Surrogate-model predictions

With ML-estimated HSE06, we obtain for a complex of a P_In substitution and a nitrogen atom at an interstitial site in bixbyite In2O3 a binding energy, neutral complex from neutral partners of 2.45 eV.